Surrogate-model predictions

formula; method; work of interfacial separation [J/m²]
film of cubic RuSe₂(100) on cubic CrN(100); surrogate r²SCAN+rVV10; 1
C2/m NbAs2(001) on I4/mmm In(001); surrogate r²SCAN+rVV10; 1.9